Surrogate-model predictions

crystal, space group, system, method, remark, result
SiC, -, "Zr_C–V_C complex, q = +1, 3C", surrogate HSE06, -, activation energy for migration 5.82 eV
HfZrO4, Pc, "Si occupying one Zr site and P at a site normally held by Hf side by side, an ordered alloy", ML-estimated HSE06, -, binding energy for all-neutral constituents 0.64 eV
α-quartz SiO2, -, "Br interstitial, q = +1", ML-HSE06, -, migration barrier 0.56 eV
c-Si, -, Cl_i interstitial paired with a Mn interstitial, ML-predicted HSE06, shallow levels aren't counted, transition level below conduction band (+1/0) 0.39 eV